Estimates, from a fitted model

ML-estimated volume per atom [Å^3]:
La3Si4Br5: 27.7
Gd4Al6Sn6Pt3: 21.6
PH4GeO2: 11.90
Sn2SbS0.84Se1.16I3: 33.5
CuGe6O2Cl4H4: 19.37
KBa2P5Se15: 28.4
H4C6SeBr3F: 16.09
GaBP2H5NO9: 9.54